Neural-network predictions (not first-principles results).

cubic FeCo(110)/tetragonal BST50(100) [perovskite (110)], fit 2 by ML-r2SCAN+rVV10 with HSE06 band edges (remark: this method failed a lab check) => hole barrier 3.17 eV
L12 ScRh3(100)/tetragonal barium tungstate (001) by ML-r2SCAN+rVV10 with HSE06 band edges (remark: this method failed a lab check) => hole barrier 4.78 eV
P63/mmc Ru(0001) on Pnma LaInO3(001) by ML-r2SCAN+rVV10 with HSE06 band edges (remark: this method failed a lab check) => hole barrier 2.98 eV
hexagonal Ta2AlC(0001)/monoclinic vanadium tetrasulfide (11-1) by ML-r2SCAN+rVV10 with HSE06 band edges (remark: this method failed a lab check) => hole barrier 0.73 eV
R-3m PtCoO2(01-12) on Cmc21 Cs2S3(110) by ML-r2SCAN+rVV10 with HSE06 band edges (remark: this method failed a lab check) => hole barrier 0.63 eV
P63/mmc Ru(10-10) on F-43m CdTe(100) by ML-r2SCAN+rVV10 with HSE06 band edges (remark: this method failed a lab check) => hole barrier 0.73 eV
hexagonal chromium aluminum carbide (0001)/cubic chromium nitride (100) by ML-r2SCAN+rVV10 with HSE06 band edges (remark: this method failed a lab check) => hole barrier 1.22 eV
P4/mmm MnPd(110) on R-3c Al2O3(01-12), fit 2 by ML-r2SCAN+rVV10 with HSE06 band edges (remark: this method failed a lab check) => hole barrier 4.27 eV
pyrite-type palladium diarsenide (100)/cubic sodium bromide (100) by ML-r2SCAN+rVV10 with HSE06 band edges (remark: this method failed a lab check) => hole barrier 2.22 eV
rhombohedral HgIn(01-12)/cubic cadmium sulfide (110) by ML-r2SCAN+rVV10 with HSE06 band edges (remark: this method failed a lab check) => hole barrier 1.83 eV
P42/mnm IrO2(110) on P4/nmm AgLaOS(102) by ML-r2SCAN+rVV10 with HSE06 band edges (remark: this method failed a lab check) => hole barrier 0.83 eV
I41/amd Sn(110) on F-43m BP(110) by ML-r2SCAN+rVV10 with HSE06 band edges (remark: this method failed a lab check) => hole barrier 0.62 eV
Pm-3m ScPd3(110) on Ia-3 La2O3(110) by ML-r2SCAN+rVV10 with HSE06 band edges (remark: this method failed a lab check) => hole barrier 3.82 eV
monoclinic titanium monoxide (201)/cubic lanthanum oxide (110) by ML-r2SCAN+rVV10 with HSE06 band edges (remark: this method failed a lab check) => hole barrier 4.14 eV
hexagonal LaZn5(0001)/cubic lead selenide (100) by ML-r2SCAN+rVV10 with HSE06 band edges (remark: this method failed a lab check) => hole barrier 0.56 eV
Pm-3m HoTl(110) on I-42d ZnSiAs2(110) by ML-r2SCAN+rVV10 with HSE06 band edges (remark: this method failed a lab check; 4f levels left out) => hole barrier 0.84 eV
Pm-3m LaMg(100) on P-4m2 CdZnTe2(100) [zincblende (110)], fit 2 by ML-r2SCAN+rVV10 with HSE06 band edges (remark: this method failed a lab check) => hole barrier 1.06 eV
α-Ti2Se(100)/cubic cesium hexachloroplumbate(IV) (100) by ML-r2SCAN+rVV10 with HSE06 band edges (remark: this method failed a lab check) => hole barrier 2.22 eV
fcc platinum(100)/monoclinic LSO(11-1) by ML-r2SCAN+rVV10 with HSE06 band edges (remark: this method failed a lab check) => hole barrier 3.04 eV
cubic ScPd3(100)/cubic zinc diselenide (100) by ML-r2SCAN+rVV10 with HSE06 band edges (remark: this method failed a lab check) => hole barrier 0.48 eV
tetragonal tantalum phosphide (001)/X1-La2SiO5(010) by ML-r2SCAN+rVV10 with HSE06 band edges (remark: this method failed a lab check) => hole barrier 4.41 eV
perovskite Ti3AlC(100)/cubic potassium chloride (100) by ML-r2SCAN+rVV10 with HSE06 band edges (remark: this method failed a lab check) => hole barrier 5.33 eV
trigonal silver subfluoride (10-10)/orthorhombic bismuth trifluoride (100) by ML-r2SCAN+rVV10 with HSE06 band edges (remark: this method failed a lab check) => hole barrier 3.70 eV
Pnma SrNbO3(010) on F-43m NbFeSb(100) by ML-r2SCAN+rVV10 with HSE06 band edges (remark: this method failed a lab check) => hole barrier 0.95 eV
Im-3m Cr(110) on Fm-3m MgO(100), fit 2 by ML-r2SCAN+rVV10 with HSE06 band edges (remark: this method failed a lab check) => hole barrier 3.72 eV
Fm-3m Cu(111) on R3m InGaZnO4(11-20) by ML-r2SCAN+rVV10 with HSE06 band edges (remark: this method failed a lab check) => hole barrier 2.61 eV
hexagonal zirconium(10-10)/rhombohedral indium monoselenide (0001) by ML-r2SCAN+rVV10 with HSE06 band edges (remark: this method failed a lab check) => hole barrier 0.37 eV
trigonal Zr5Te6(11-20)/tetragonal cadmium tin arsenide (110) by ML-r2SCAN+rVV10 with HSE06 band edges (remark: this method failed a lab check) => hole barrier 0.57 eV
P63/mmc Mg(0001) on Pnma TcP3(100) by ML-r2SCAN+rVV10 with HSE06 band edges (remark: this method failed a lab check) => hole barrier 0.72 eV
cubic LaPb3(100)/tetragonal strontium orthotitanate (001) by ML-r2SCAN+rVV10 with HSE06 band edges (remark: this method failed a lab check) => hole barrier 3.46 eV
fcc palladium(110)/orthorhombic indium monosulfide (010) by ML-r2SCAN+rVV10 with HSE06 band edges (remark: this method failed a lab check) => hole barrier 0.86 eV
fcc copper(100)/orthorhombic zirconium(IV) nitride (100) by ML-r2SCAN+rVV10 with HSE06 band edges (remark: this method failed a lab check) => hole barrier 1.72 eV